Surrogate-model predictions

{"compound": "4H-SiC", "system": "Zn-for-C substitution next to a Sc-for-C substitution", "method": "ML-estimated hybrid DFT (HSE06)", "remark": "shallow levels aren't counted", "(−/2−) defect level above the top of the valence band [eV]": 2.29}
{"compound": "2H-WSe2", "space_group": "P63/mmc", "system": "Sc on W's site next to interstitial F", "method": "ML-predicted hybrid DFT (HSE06)", "pairing energy for E_F at the CBM (energy released on pairing) [eV]": -0.47}
{"compound": "zinc-blende SiGe", "space_group": "F-43m", "system": "O on Ge's site next to interstitial H, an ordered alloy", "method": "ML-estimated hybrid DFT (HSE06)", "pairing energy for (O_Ge-H_i)^{0} from O_Ge^{+} + H_i^{-} (energy released on pairing) [eV]": 1.81}
{"compound": "BN", "space_group": "F-43m", "system": "C on B's site next to interstitial Cu", "method": "surrogate hybrid DFT (HSE06)", "remark": "shallow levels aren't counted", "(2+/+) defect level above the top of the valence band [eV]": 3.2}
{"compound": "zinc-blende ZnSe", "system": "N-for-Se substitution next to a Be-for-Zn substitution", "method": "surrogate hybrid DFT (HSE06)", "pairing energy for E_F at the VBM (energy released on pairing) [eV]": 0.02}
{"compound": "m-ZrO2", "system": "Li interstitial next to the F interstitial", "method": "ML-estimated hybrid DFT (HSE06)", "pairing energy for neutral pair from neutral constituents (energy released on pairing) [eV]": 4.41}
{"compound": "GaSb", "space_group": "F-43m", "system": "Ti migration by the vacancy mechanism, zinc-blende, on Ga's site, paired with a vacancy of Ga, charge +1", "method": "ML-estimated DFT (r2SCAN)", "migration barrier [eV]": 1.73}
{"compound": "cubic Y2O3", "space_group": "Ia-3", "system": "Nb on Y's site next to Te on O's site", "method": "surrogate hybrid DFT (HSE06)", "remark": "shallow levels aren't counted", "(+/0) defect level above the top of the valence band [eV]": 4.02}
{"compound": "wurtzite GaN", "space_group": "P63mc", "system": "As on N's site next to F on N's site", "method": "ML-estimated hybrid DFT (HSE06)", "remark": "shallow levels aren't counted", "(2+/0) defect level above the top of the valence band [eV]": 2.37}
{"compound": "θ-Al2O3", "space_group": "C2/m", "system": "Mg on Al's site next to Sr on Al's site", "method": "surrogate hybrid DFT (HSE06)", "pairing energy for neutral pair from neutral constituents (energy released on pairing) [eV]": 0.97}
{"compound": "quartz (SiO2)", "space_group": "#154", "system": "Zn-for-Si substitution next to a Nb-for-Si substitution", "method": "estimated hybrid DFT (HSE06)", "remark": "shallow levels aren't counted", "(+/0) defect level above the top of the valence band [eV]": 1.08}
{"compound": "monoclinic HfO2", "space_group": "P21/c", "system": "C on O's site next to interstitial Na", "method": "ML-hybrid DFT (HSE06)", "pairing energy for (C_O-Na_i)^{-} from C_O^{2-} + Na_i^{+} (energy released on pairing) [eV]": 0.81}
{"compound": "rutile TiO2", "system": "Na-for-Ti substitution next to a Ge-for-Ti substitution", "method": "ML-estimated hybrid DFT (HSE06)", "remark": "shallow levels aren't counted", "(−/3−) defect level above the top of the valence band [eV]": 0.88}
{"compound": "sinoite (Si2N2O)", "system": "N antisite on the O site next to a Cl-for-O substitution", "method": "estimated hybrid DFT (HSE06)", "remark": "shallow levels aren't counted", "(0/2−) defect level above the top of the valence band [eV]": 4.99}
{"compound": "zinc-blende ZnTe", "system": "V_Zn-mediated Sn_Zn diffusion, -2 charge state", "method": "ML-hybrid DFT (HSE06)", "migration barrier [eV]": 1.57}
{"compound": "wurtzite AlN", "system": "Mn-for-Al substitution next to a Fe-for-Al substitution", "method": "ML-predicted hybrid DFT (HSE06)", "pairing energy for (Fe_Al-Mn_Al)^{2+} from Fe_Al^{0} + Mn_Al^{2+} (energy released on pairing) [eV]": -0.01}